A fitted model's guesses for known or invented materials (not first-principles results):

With ML-r2SCAN meta-GGA, we obtain for a (100) slab of BaTm2Te4 [Pnma] (remark: 4f levels left out) an ionization potential of 4.43 eV.